{"compound": "Rh(110) [Fm-3m]/HgCdTe2(100) [P-4m2] [zincblende (110)] stack", "method": "ML-r²SCAN+rVV10 with HSE06 band edges", "remark": "this method failed a lab check", "n-type SBH [eV]": -0.32}
{"compound": "Mg(10-11) [P63/mmc]/Ba3As14(010) [P21/c] stack", "method": "ML-r²SCAN+rVV10 with HSE06 band edges", "remark": "this method failed a lab check", "n-type SBH [eV]": 0.67}
{"compound": "amorphous SiO2/HfO2 with an oxide layer of 75% Mg and 25% Pb", "method": "ML-DFT (r2SCAN)", "remark": "a learned potential made the glass; this method failed a lab check; the HfO2 is largely crystalline", "Vt shift [V]": -0.549}
{"compound": "V3Pt on top of Si(111), with segregated Zr", "method": "ML-r²SCAN with HSE06 band edges", "remark": "this method failed a lab check", "n-type SBH [eV]": 0.39}
{"compound": "AuPaCl6", "space_group": "P-1", "method": "ML-r²SCAN+rVV10", "estimated energy gap [eV]": 1.94}
{"compound": "Mg2VRh3(100)", "space_group": "P4/mmm", "method": "an ML model of the study of adsorption in HSE06+D4 (starting from r²SCAN's structures)", "H adsorption energy (HSE06+D4) [eV]": -1.04}
{"compound": "Hf2H4CuN8O2(10-1)", "space_group": "P-1", "system": "from the bulk band edges", "method": "ML-hybrid DFT (HSE06)", "ionisation energy [eV]": 6.89}
{"compound": "Tb3NbO7(011)", "space_group": "C2221", "method": "ML-DFT (r2SCAN)", "remark": "4f levels left out", "ionisation energy [eV]": 6.36}
{"compound": "Ti3Nb2Mn5", "space_group": "P-3m1", "method": "ML-DFT (r2SCAN)", "plasma energy ħω_p [eV]": 3.51}
{"compound": "Mg8Ga4Sb2Pd3Au3", "space_group": "R3", "system": "(01-15) surface", "method": "ML-DFT (r2SCAN)", "vacuum work function [eV]": 3.98}
{"compound": "TbAs(100) [Fm-3m]/CsSnBr3(11-20) [R3m] stack", "method": "ML-r²SCAN+rVV10 with HSE06 band edges", "remark": "this method failed a lab check; 4f levels left out", "n-type SBH [eV]": 0.26}
{"compound": "Er2Fe12Al5", "space_group": "R-3m", "method": "ML-DFT (r2SCAN)", "plasma energy ħω_p [eV]": 3.01}
{"compound": "F-43m BAs(110) on Fm-3m Li2O(111)", "method": "ML-r²SCAN+rVV10 with HSE06 band edges", "valence band offset Ev(BAs) − Ev(Li2O) [eV]": 0.36}
{"compound": "Na2CaOsN4", "space_group": "I-42m", "system": "(001) surface", "method": "ML-DFT (r2SCAN)", "surface energy γ [J/m^2]": 0.70}
{"compound": "Mo5Rh6Pd", "space_group": "Immm", "method": "ML-DFT (r2SCAN)", "estimated energy gap [eV]": 0.00}
{"compound": "Sr2GaN", "space_group": "Cmcm", "method": "ML-hybrid DFT (HSE06)", "estimated energy gap [eV]": 0.00}
{"compound": "Nb3As2", "space_group": "P4/m", "system": "neutral As vacancy, As-rich", "method": "ML-DFT (r2SCAN)", "ΔEf [eV]": 3.63}
{"compound": "Ti(0001) [P63/mmc]/NdBO3(100) [Pnma] interface, coincidence cell 2", "method": "ML-r²SCAN+rVV10", "remark": "this method failed a lab check", "work of separation per unit area [J/m^2]": 1.98}
{"compound": "Ca2Sc2O5(001)", "space_group": "C2/m", "system": "from the bulk band edges", "method": "ML-hybrid DFT (HSE06)", "ionisation energy [eV]": 5.68}
{"compound": "monolayer PtSe2 on PtTe", "method": "ML-r²SCAN+rVV10 with HSE06 band edges", "remark": "this method failed a lab check", "n-type SBH [eV]": 0.84}
{"compound": "Al2GeSb2", "space_group": "Pmc21", "method": "ML-r²SCAN+rVV10", "average lattice thermal conductivity κL at 300 K without isotope scattering (Boltzmann transport equation, r2SCAN) [W/m-K]": 26.2}
{"compound": "Rb2PtCl6(110) [Fm-3m]/Sb(0001) [R-3m] interface", "method": "ML-r²SCAN+rVV10", "remark": "this method failed a lab check", "work of separation per unit area [J/m^2]": 0.26}
{"compound": "TaBiZn2", "space_group": "P4/mmm", "method": "ML-DFT (r2SCAN)", "formation energy from the elements [eV/atom]": 0.14}
{"compound": "YSe on Ga2AsP(001)", "method": "ML-r²SCAN with HSE06 band edges", "remark": "this method failed a lab check", "n-type SBH [eV]": 1.16}